Surrogate-model predictions

Calculations on MoSi2(001)/Ta3Al2C(100) with ML-predicted r2SCAN+rVV10 yield a work of interfacial separation of 4.1 J/m².